Values estimated by a neural network (not calculations):

With ML-r2SCAN with HSE06 band edges, we obtain for N on O's site in Ba2CaTeO6 (R-3) (remark: further charges may be stable) a charge-state transition level (0/-) referenced to the VBM of 2.42 eV. Calculations on amorphous Y52Ba48 oxynitride with 22% N with ML-r2SCAN+rVV10 (remark: a learned potential made the glass) yield an elastic modulus of 58 GPa.